Al₂Ca₃N₄(001) surface (No. 52)
functional: ML-r²SCAN+rVV10
IP: 3.0 eV

H₃LaO₆Sn₃(100) surface (No. 14)
functional: ML-r²SCAN+rVV10
IP: 5.6 eV